ML-HSE06, on the structure from HSEsol predicts that TlKSbF5 [I-42d] has a high-frequency dielectric constant (HSE06) of 2.54. ML-r2SCAN predicts that PdP2O6 [Pmna] (temp. 300 K) has an isotopically pure lattice thermal conductivity of 15.8 W/mK.